Surrogate-model predictions

At the surrogate r2SCAN+rVV10 level, RbNdS₂ (101̄4) (R3̄m)/RbIO₃ (112̄0) (R3m) shows an interfacial work of separation of 0.5 J/m2.
At the surrogate r2SCAN+rVV10 level, CoSi₂ (111) (Fm3̄m)/ZrO₂ (101) (P4₂/nmc) (remark: this method failed a lab check: work of separation) shows an interfacial work of separation of 1.79 J/m2.
According to surrogate r2SCAN+rVV10, NbSe₃ (001) (P2₁/m)/Sr₂Nb₂O₇ (010) (Cmc2₁) (remark: this method failed a lab check: work of separation) has an interfacial work of separation of 0.33 J/m2.
At the surrogate r2SCAN+rVV10 level, I41/amd Sn(110) on Fm-3m Li3Sb(111) (remark: this method failed a lab check: work of separation) shows an interfacial work of separation of 0.69 J/m2.
According to surrogate r2SCAN+rVV10, Mo₅Ge₃ (110) (I4/mcm)/Nb₃Al₂C (110) (P4₁32) has an interfacial work of separation of 4.15 J/m2.
At the surrogate r2SCAN+rVV10 level, TmTl (110) (Pm3̄m)/AlGaN₂ (010) (Pmc2₁) [wurtzite (10-10)] (remark: this method failed a lab check: work of separation) shows an interfacial work of separation of 2.48 J/m2.
At the surrogate r2SCAN+rVV10 level, Pt3Sn(111) on W2C(101) (ζ-Fe2N structure) (remark: this method has passed no lab check, and failed one on pairs that react) shows an interfacial work of separation of 3.71 J/m2.
At the surrogate r2SCAN+rVV10 level, a Nb (110)/Al-terminated Ta₂AlC (0001) (211 MAX structure) stack (remark: this method has passed no lab check, and failed one on pairs that react) shows an interfacial work of separation of 4.1 J/m2.
According to surrogate r2SCAN+rVV10, a Hf (0001)/MoN (101̄0) (δ-MoN structure) stack (remark: this method has passed no lab check, and failed one on pairs that react) has an interfacial work of separation of 4.33 J/m2.
At the surrogate r2SCAN+rVV10 level, YAg (110) (Pm3̄m)/4H SiC (112̄0) (remark: this method failed a lab check: work of separation) shows an interfacial work of separation of 2.65 J/m2.
According to surrogate r2SCAN+rVV10, Cmcm CaTi2O4(021) on P63/mmc Mg(0001) has an interfacial work of separation of 2.1 J/m2.
According to surrogate r2SCAN+rVV10, P4/mmm TiAl(001) on Im-3m Cs(111) has an interfacial work of separation of 0.72 J/m2.